Surrogate-model predictions for real and hypothetical materials:

| Compound | Space group | Method | E$_{coh}$ [eV atom⁻¹] |
|---|---|---|---|
| rhombohedral Mn$_3$RuS$_6$ | R-3 | ML-r2SCAN | 4.1 |
| Nd6Mg2N | Fm-3m | ML-r2SCAN | 4.0 |
| rhombohedral Hf$_3$Be$_3$RuO$_{10}$ | R-3c | ML-r2SCAN | 6.8 |
| orthorhombic Lu$_2$Ta$_6$Fe$_5$CoRh$_{14}$ | Immm | ML-r2SCAN | 6.3 |
| tetragonal NaLiZnGeO$_4$ | I-4 | ML-r²SCAN+rVV10 | 4.4 |
| AgFeGe | Pnnm | ML-r2SCAN | 3.6 |
| cubic Pb$_2$PoTe | Fd-3m | ML-r²SCAN+rVV10 | 3.1 |
| tetragonal CaAu$_2$Al$_2$ | I4/mmm | ML-r2SCAN | 3.9 |
| trigonal GePAs | P3m1 | ML-r2SCAN | 3.4 |
| Y2Sc4Pt6O15 | P1 | ML-r²SCAN+rVV10 | 6.3 |
| Be2Nb13Sn3Mo2 | P-3m1 | ML-r2SCAN | 5.7 |
| EuSc2S4 | P21/c | ML-r2SCAN | 5.4 |
| orthorhombic V$_5$Ni | Cmmm | ML-r2SCAN | 4.8 |
| rhombohedral BaZnSnSe$_4$ | R-3m | ML-r2SCAN | 3.4 |
| tetragonal potassium tungstate | I4/mmm | ML-r2SCAN | 5.3 |
| orthorhombic La$_4$O$_4$Se$_3$ | Amm2 | ML-r2SCAN | 6.2 |